At the ML-r2SCAN meta-GGA level, W2V3Nb2 (C2/m) shows an unscreened plasma frequency of 5.27 eV.